Properties predicted by machine learning for known or invented materials (not simulated directly):

Task: estimate the ML-r2SCAN result for glassy Co$_{79}$Al$_{9}$Ga$_{8}$Zr$_{4}$ (remark: a learned potential made the glass).
Answer: mass density ρ$_{m}$ 8.15 g/cc